Values estimated by a neural network for known or invented materials:

Q: What does ML-HSE06 give for CsAgBrCl [#63]?
A: The estimated band gap is 3.33 eV.

Q: What does ML-r2SCAN+D4 give for the (1 3 1) LuBiCl6 surface [#38]?
A: The ionization energy is 7.83 eV.

Q: What does ML-r²SCAN give for Pd3Ta on amorphous HfSiO4 (remark: a learned potential made the glass; this method failed a lab check)?
A: The effective work function is 4.57 eV.

Q: What does ML-r2SCAN with HSE06 band edges give for a Ca vacancy in Ga4CaS7 [#7] (in the growth limit that most favours this defect) (remark: further charges may be stable)?
A: The formation energy with Fermi level in mid gap is 0.56 eV.

Q: What does an ML model of the study of adsorption in HSE06 (starting from r2SCAN's structures) give for the (100) surface of Ba2SrB9Pt3 [Amm2]?
A: The adsorption energy of OH by HSE06 is -1.70 eV.

Q: What does ML-r²SCAN give for Ba10Zn10Pd3Pt [#160]?
A: The bulk modulus is 25.4 GPa.

Q: What does an ML model of the study of a defect (r2SCAN+rVV10, against HSE06's band edges) give for P on Te's site in Cd4TeSe3 [Pmm2] (remark: further charges may be stable)?
A: The defect's formation energy in mid-gap, under the growth that favours it is 0.73 eV.

Task: estimate the ML-r²SCAN result for amorphous Si73Ta15Sc12 oxynitride with 9% N (remark: a learned potential made the glass).
Answer: formation energy -2.79 eV/atom

Task: estimate the ML-r2SCAN+rVV10 with HSE06 band edges result for Pb(111)/SrMoO4(001).
Answer: electron barrier 0.86 eV

Task: estimate the ML-r2SCAN+rVV10 result for P21/m TiS3(001) on C2/c Bi2Se3O10(11-1) (remark: this method failed a lab check).
Answer: work of separation 0.25 J/m²

Q: What does ML-r2SCAN+rVV10 give for an isolated Mn solute atom in Pt [#166]?
A: The heat of solution from its element is -1.96 eV.

Task: estimate the ML-r2SCAN+D3 result for glassy Si7Sb8S85 (remark: a learned potential made the glass).
Answer: formation energy -0.10 eV/atom

Q: What does ML-r²SCAN give for glassy 73.9La2O3–26.1MgO (mol%) (remark: a learned potential made the glass)?
A: The static dielectric constant is 25.6.

Task: estimate the ML-r2SCAN+rVV10 result for Zr(HAsO3)2 [P-3m1].
Answer: mean electron effective mass 1.04 m_e

Q: What does ML-r2SCAN, from the Fermi surface give for YPdPtAl [#186]?
A: The mean plasma frequency is 4.98 eV.

Task: estimate the ML model of a dielectric-dependent hybrid + spin-orbit coupling result for the interface of β-(AlxGa1−x)2O3 (x = 0.375) with β-Al1.25In0.25Ga0.5O3, strained to β-Al0.25Ga1.75O3 (−201) (remark: this method failed a lab check).
Answer: hole barrier from the first layer into the second -0.01 eV

Q: What does ML-HSE06 + spin-orbit coupling give for the interface of Ge with Si1−xSnx (x = 0.03125), strained to Si0.75Ge0.25 (001) (remark: this method failed a lab check)?
A: The hole barrier from the first layer into the second is 0.88 eV.

Task: estimate the ML-r²SCAN result for Na solute in Al at 850 K.
Answer: free energy of segregation to grain boundaries -0.76 eV

Q: What does ML-r2SCAN on a learned potential's paths give for Na diffusion via vacancies in NaB6 [#221] (path: the easiest)?
A: The migration barrier is 1.00 eV.

Task: estimate the ML model of a dielectric-dependent hybrid + spin-orbit coupling result for the interface of β-(AlxIn1−x)2O3 (x = 0.75) with β-AlInxGa1−xO3 (x = 0.5), strained to β-Al1.5Ga0.5O3 (−201) (remark: this method failed a lab check).
Answer: electron barrier from the first layer into the second -0.75 eV

Q: What does ML-r²SCAN give for La4Si2C2O9 [I422] (temperature: 300)?
A: The mean lattice thermal conductivity with one isotope of each element at 300 K by the Boltzmann equation in r2SCAN is 2.32 W/(m K).

Task: estimate the ML-r²SCAN result for the (1 1 0) CaZn6Te surface [#123].
Answer: work function 3.79 eV

Q: What does ML-r²SCAN give for a neutral N vacancy in Ce3ZnN [#221] (N-rich)?
A: The formation energy is 4.01 eV.

Task: estimate the ML-HSE06 result for a Eu-on-Cd substitution in Cd3TeS2 [#43] (remark: further charges may be stable).
Answer: transition level above valence band (+1/0) 0.39 eV